* NdAlO3 (Pm-3m), (110) surface, from the bulk band edges: ML-r²SCAN (remark: 4f levels left out) ionization potential 6.79 eV
* InKF₄ (I4/mcm): ML-r²SCAN shear modulus 22.0 GPa
* NiTc in contact with amorphous HfO₂: ML-r²SCAN (remark: a learned potential made the glass; this method failed a lab check) effective work function 4.25 eV
* Sc₄COS₂ (P2/m): ML-r²SCAN resistivity at 300 K 25.3 μΩ cm
* cubic FeCo(110)/tetragonal Ba₂SnO₄(001), lattice match 2: ML-r2SCAN+rVV10 (remark: this method failed a lab check) work of separation 0.86 J/m²
* LiSi2P3 (Cmc21), (010) surface: ML-r²SCAN ionization potential 5.41 eV
* Bi₈Ga₇In₄₀Al (C2): ML-r²SCAN bulk modulus 41.0 GPa
* monolayer MoSSe (S side down) on Zr(0001): ML-r2SCAN+rVV10 unrelaxed work of separation 3.19 J/m²
* Zn₄PdLa₂Ge₃ (P-4m2), Pd diffusing interstitially, path: the easiest: ML-r2SCAN on a learned potential's paths migration barrier 0.44 eV
* ML Sb₂Te₃ on a Ru(11-20) electrode: ML-r2SCAN+rVV10 with HSE06 band edges (remark: this method failed a lab check) electron barrier -0.09 eV
* amorphous Al₀.₅Si₀.₅O₁.₅P₀.₁₇ deposited on GaN: ML-r2SCAN with hybrid band edges (remark: a learned potential made the glass; this method failed a lab check) electron barrier 3.76 eV
* BaGdB3C3F (Cmce): ML-r²SCAN shear modulus 83 GPa
* a-SiO₂/a-HfO₂ (oxide layer: 75% La + 25% Ga): ML-r²SCAN (remark: a learned potential made the glass; this method failed a lab check; the HfO2 is largely crystalline) threshold shift -0.517 V
* CaNbO3F (P-1), (010) surface, from the bulk band edges: ML-r²SCAN ionization potential 7.45 eV
* Pt₆La₅Ca (Immm): ML-r²SCAN bulk modulus 86 GPa
* amorphous Al65Si35 oxynitride with 20% N: an ML model of a learned potential density 2.80 g/cm³
* crystalline Ag₃ScC₄ in contact with amorphous HfSiO₄: ML-r²SCAN (remark: a learned potential made the glass; this method failed a lab check) effective work function 4.07 eV
* P63/mmc Mg(10-11) on P31c Ge3N4(10-10): ML-r2SCAN+rVV10 with HSE06 band edges (remark: this method failed a lab check) electron barrier 1.37 eV
* interface of β-Al₁.₂₅In₀.₅Ga₀.₂₅O₃ with β-Al₀.₂₅In₀.₂₅Ga₁.₅O₃, strained to β-Al₀.₂₅Ga₁.₇₅O₃ (−201): an ML model of a dielectric-dependent hybrid + spin-orbit coupling (remark: this method failed a lab check) electron barrier from the first layer into the second -0.49 eV
* AgGaSe2 (I-42d), Ag vacancy, in the growth that favours it most: ML-r2SCAN+rVV10 with HSE06 band edges (remark: further charges may be stable) formation energy with Fermi level in mid gap 0.00 eV
* 4H-SiC(000-1)/TiRu interface: ML-r2SCAN with HSE06 band edges (remark: this method failed a lab check) electron barrier 1.71 eV
* WS₂O₈ (C2): ML-r2SCAN+rVV10 mean electron mass 6.6 electron masses
* FeMo in contact with amorphous SiO₂: ML-r²SCAN (remark: a learned potential made the glass) unrelaxed work of separation 1.81 J/m²
* GdEu₃Te₄ (R-3m): ML-r²SCAN shear modulus 26.5 GPa